Approximate values: calculated results with some random noise added.

Density functional theory with approximate DFT-HSE06 puts the association energy (neutral pair from neutral constituents, positive if bound) for a F dopant on an O site next to a H interstitial defect in argutite (germanium dioxide) at -0.39 eV.
Approximate DFT-HSE06 predicts the association energy (neutral pair from neutral constituents, positive if bound) for a vacancy of Mg next to a vacancy of Mg in MgO (Fm-3m) (remark: v_Mg–v_Mg(0) can rearrange into a lower defect; the host may rearrange around v_Mg–v_Mg(0)) to be 0.8 eV.
For a system consisting of a F dopant on an O site next to a H interstitial defect in polar orthorhombic hafnium oxide (No. 29), the approximate DFT-HSE06 association energy (neutral pair from neutral constituents, positive if bound) is 3.85 eV.
Note that the approximate DFT-HSE06 association energy (neutral pair from neutral constituents, positive if bound) for substitutional N next to substitutional N in diamond cubic silicon is 2.68 eV.
At the approximate DFT-HSE06 level, the association energy (neutral pair from neutral constituents, positive if bound) for a Ga dopant on an In site next to a Ti dopant on an In site in cubic indium oxide is about 0.0 eV.
Evaluating the association energy (neutral pair from neutral constituents, positive if bound) for F on N's site next to interstitial F in wurtzite GaN (P63mc) (remark: F_i can rearrange into a lower defect) with approximate DFT-HSE06 gives about 3.60 eV.
With approximate DFT-HSE06, the association energy (neutral pair from neutral constituents, positive if bound) for an Al dopant on a Zr site next to a Si dopant on a Zr site in monoclinic zirconia is 0.81 eV.
The association energy (neutral pair from neutral constituents, positive if bound) for a Mo dopant on a W site next to a Se vacancy in 2H-tungsten diselenide, according to approximate DFT-HSE06, is about 0.0 eV.
The approximate DFT-HSE06 association energy (neutral pair from neutral constituents, positive if bound) for a F dopant on a C site next to a Ge dopant on a Si site in 4H-silicon carbide is 0.63 eV.
